Learned estimates of DFT results (not simulated directly)

1. In0.5625Ga0.4375As0.125P0.875/InxGa1−xP (x = 0.75) heterojunction, strained to GaAs (001): ML-HSE06 + spin-orbit coupling (remark: this method failed a lab check) ΔEc (In0.75Ga0.25P relative to In0.5625Ga0.4375As0.125P0.875) -0.09 eV
2. Pb3Y2CaSe5S2 in P-3m1, (0001) face: ML-DFT-r2SCAN E_surf 0.17 J/m^2
3. BSe2 in Pnma, (001) surface: ML-DFT-r2SCAN adsorption energy E_ads of H at the r2SCAN level 0.90 eV
4. amorphous SiTaAlON (27.3 at.% Si, 5.8 at.% Ta, 3.3 at.% Al, 42.6 at.% O and 21 at.% N): ML-DFT-HSE06 (remark: a learned potential made the glass) estimated band gap including tail states 3.49 eV
5. MgSiN2 in P-4m2, (100) face: ML-DFT-r2SCAN E_surf 2.09 J/m^2
6. YScO3/CaHfO3 on NdScO3(001): an ML model of a dielectric-dependent hybrid + spin-orbit coupling (remark: this method failed a lab check) ΔEc (CaHfO3 relative to YScO3) -0.36 eV
7. La5O2NS4 in C2/m, F-for-O substitution, optimal growth conditions for forming the defect: ML-r²SCAN with HSE06 band edges (remark: further charges may be stable) formation energy for EF in the middle of the band gap -0.80 eV
8. amorphous Ta64Hf16Zr14Si6 oxide: ML-r²SCAN+rVV10 (remark: a learned potential made the glass) energy of formation -3.20 eV/atom
9. Sr3GeO4 in Pm-3m: ML-DFT-r2SCAN estimated Eg 1.24 eV
10. Ni-Co-B glass (32 at.% Co and 20 at.% B, balance Ni): ML-DFT-r2SCAN (remark: a learned potential made the glass; the modulus is about 15% above a fully relaxed glass's) Young's modulus E 148 GPa
11. In7Y21La3CaSe16 in Cm: ML-DFT-r2SCAN room-temperature resistivity 60 μΩ cm
12. Co3Si in Pm-3m: ML-DFT-r2SCAN estimated Eg 0.00 eV
13. SrTiNb3AlO10 in Pnma, (001) surface, from the bulk band edges: ML-DFT-r2SCAN ionisation energy 3.72 eV
14. amorphous Ge-Te-Sb-Se (27 at.% Te, 16 at.% Sb and 3 at.% Se, balance Ge): ML-r²SCAN with HSE06's shift (remark: a learned potential made the glass; this method failed a lab check) estimated Tauc gap 0.31 eV
15. monolayer MoSi2N4 on ZrSiS: ML-r²SCAN+rVV10 unrelaxed separation energy per unit area 0.32 J/m^2
16. amorphous Te-Sb-Ga (27 at.% Sb and 23 at.% Ga, balance Te): ML-r²SCAN+D3 (remark: a learned potential made the glass) ΔEf -0.14 eV/atom